Estimated by a model fitted to DFT

## β-Si3N4 [P63/m], P_N substitution paired with a H interstitial
ML-estimated HSE06 results
binding energy (positive if they attract) (P_N(0) + H_i(+1) → P_N–H_i(+1)): 0.4 eV

## 4H-SiC, substitutional Ge on the Si site and substitutional Ru on the C site on neighbouring sites
estimated HSE06 results
binding energy of the neutral pair: 0.19 eV

## ZnO [P63mc], interstitially diffusing Bi, q = +3, wurtzite
ML-estimated r2SCAN results
migration energy: 1.2 eV

## zinc-blende InP, K(i) in the +1 charge state
estimated r2SCAN results
energy barrier for diffusion (excluding formation): 1.17 eV

## α-Al2O3 [R-3c], Ga on Al's site next to W on Al's site
surrogate HSE06 results
E_B (neutral): -0.01 eV

## diamond, P-on-C substitution paired with Cl occupying one C site at nearest-neighbour distance
ML-predicted HSE06 results
pair binding energy (Cl_C(+2) + P_C(+1) → Cl_C–P_C(+3)): -2.09 eV

## cubic BAs [F-43m], nearest-neighbor pair of a vacancy on the As site and La substituting for B
ML-estimated HSE06 results
remark: shallow levels aren't counted
distance of the 0/-1 level below the conduction band: 0.73 eV

## TiO2 [P42/mnm], vacancy-mediated Sb diffusion, rutile, on Ti's site, paired with a vacancy of Ti, charge -3
ML-r2SCAN results
long-range migration barrier: 2.24 eV

## ZrO2 [P21/c], As migration by the interstitial mechanism, monoclinic, charge +1
ML-predicted HSE06 results
activation energy for migration: 2.66 eV

## zinc-blende GaAs [F-43m], substitutional Y on the Ga site as a nearest neighbour of the O_As substitutional defect
estimated HSE06 results
energy gain upon O_As(+1) + Y_Ga(0) → O_As–Y_Ga(+1): 0.97 eV

## bixbyite Y2O3, 1NN complex of interstitial H with Na on the Y sublattice
estimated HSE06 results
energy lowering upon pairing, Na_Y(0) + H_i(+1) → Na_Y–H_i(+1): 0.54 eV

## low quartz (SiO2), Na substituting for Si next to a Li interstitial
ML-HSE06 results
remark: shallow levels aren't counted
+2/+1 thermodynamic level (from VBM): 0.34 eV

## wurtzite AlN, complex of Li in place of one Al atom and Mn on the Al site
ML-HSE06 results
remark: shallow levels aren't counted
E(+2/+1) − E_VBM: 0.15 eV

## beta-Ga2O3, C_O-O_i complex
ML-estimated HSE06 results
binding energy (Fermi level at mid-gap): 3.11 eV

## In0.5Ga0.5As, with In and Ga in alternate (001) planes (the real alloy is mostly random), nearest-neighbour configuration of one Sc atom in place of a host In atom and one Li atom in place of a host Ga atom
surrogate HSE06 results
remark: shallow levels aren't counted
ε(-1/-2) above the valence band maximum: 0.25 eV

## Si2N2O [Cmc21], nearest-neighbour pair of a single Al atom replacing Si and substitutional Be on the Si site
ML-predicted HSE06 results
remark: shallow levels aren't counted
+1/0 thermodynamic level below the CBM: 6.39 eV

## monoclinic HfO2 [P21/c], P at a Hf site beside Na in place of one Hf atom
surrogate HSE06 results
binding energy (attraction positive) for Na_Hf(-3) + P_Hf(-1) → Na_Hf–P_Hf(-4): 0.1 eV

## litharge-type SnO, interstitial Nb atoms [+1]
ML-predicted r2SCAN results
long-range migration barrier: 0.91 eV

## MgO [Fm-3m], Cl on interstitial sites with charge +1, rock-salt
ML-r2SCAN results
energy barrier for diffusion (excluding formation): 1.16 eV

## HfZrO4 [Pc], Ta_Hf substitutional defect immediately neighbouring one Be atom in place of a host Zr atom, an ordered alloy
estimated HSE06 results
remark: shallow levels aren't counted
ε(0/-1) − E_V: 1.21 eV

## rutile GeO2 [P42/mnm], Sc on Ge's site next to Sc on Ge's site
ML-HSE06 results
remark: shallow levels aren't counted
+1/0 level relative to the VBM: 0.44 eV

## h-BN, In_B-N_B pair
surrogate HSE06 results
defect-pair binding energy for In_B(+1) + N_B(+1) → In_B–N_B(+2): 1.17 eV

## BeO [P63mc], interstitial Hf atom with charge +2, wurtzite
surrogate r2SCAN results
kinetic barrier to long-range diffusion: 1.62 eV

## zinc-blende GaP, one Zr atom in place of a host Ga atom immediately neighbouring substitutional Si on the P site
ML-predicted HSE06 results
binding energy (positive if they attract) (between neutral defects): 2.36 eV

## rhombohedral LaAlO3, nearest-neighbour configuration of the Mg-on-Al substitution and one C atom in place of a host O atom
estimated HSE06 results
energy lowering upon pairing, C_O(+4) + Mg_Al(-1) → C_O–Mg_Al(+3): 1.13 eV

## LiTaO3 [R3c], interstitial W diffusion, rhombohedral, charge +4
surrogate r2SCAN results
kinetic barrier to long-range diffusion: 3.09 eV

## hexagonal La2O3, Mg-on-La substitution in the first coordination shell of Lu substituting for La
ML-HSE06 results
stabilization energy of the pair in Lu_La(0) + Mg_La(-1) → Lu_La–Mg_La(-1): 0.13 eV

## zinc-blende AlAs, Fe on Al's site next to O on As's site
surrogate HSE06 results
binding energy for Fe_Al(-1) + O_As(+1) → Fe_Al–O_As(0): 1.15 eV

## zinc-blende ZnS, Ta on Zn's site next to interstitial H
ML-HSE06 results
complex binding energy with E_F at the conduction band's bottom: 0.29 eV

## 2H-WSe2, nearest-neighbour pair of the Ge-on-W substitution and an empty W lattice site
ML-estimated HSE06 results
binding energy (positive if they attract) (Ge_W(-2) + v_W(-1) → Ge_W–v_W(-3)): -0.12 eV